These calculated values have been blurred a little, so none is exact

At the approximate DFT-HSE06 level, the F-P pair (F$_\text{i}$–P$_\text{Si}$) in zinc-blende SiGe in F$\bar{4}$3m, No. 216 (an ordered alloy) (remark: P_Si–F_i(+2) can rearrange into a lower defect; P_Si(+1) can rearrange into a lower defect; F_i(+1) can rearrange into a lower defect; F_i can rearrange into a lower defect) shows a binding energy (positive if they attract) (Fermi level at the valence band's top) of 0.11 eV. According to approximate DFT-HSE06, the H-F pair (H$_\text{i}$–F$_\text{O}$) in HfSiO$_4$ in I4$_1$/amd, No. 141 (remark: the host may rearrange around F_O–H_i(-2); the host may rearrange around F_O(-1)) has a binding energy (positive if they attract) (F_O(-1) + H_i(-1) → F_O–H_i(-2)) of -0.24 eV. At the approximate DFT-HSE06 level, the Y-C pair (Y$_\text{Al}$–C$_\text{O}$) in alpha-Al$_2$O$_3$ in R$\bar{3}$c, No. 167 shows a binding energy (positive if they attract) (C_O(+3) + Y_Al(0) → C_O–Y_Al(+3)) of 0.68 eV. According to approximate DFT-HSE06, the Hf-Ge pair (Hf$_\text{Y}$–Ge$_\text{Y}$) in cubic Y$_2$O$_3$ has a binding energy (positive if they attract) (between neutral defects) of 2.43 eV.